Machine-learning estimates, not calculations

Within ML-estimated r²SCAN+rVV10, Ni2B(110) covered by YIr2(111) is found to have a work of interfacial separation of 3.92 J/m².
Within ML-estimated r²SCAN+rVV10, NiSb(0001) covered by Co2FeAl(111) is found to have a work of interfacial separation of 4.94 J/m².
a film of Al(111) on bixbyite-type In2O3(110) was studied in ML-estimated r²SCAN+rVV10 (remark: this method failed a lab check: a work of adhesion's change between two substrates), where its work of separation (WoS) equals 1.97 J/m².
Within ML-estimated r²SCAN+rVV10, Ag3Sn(001) covered by HfSiS(001) is found to have a work of interfacial separation of 0.56 J/m².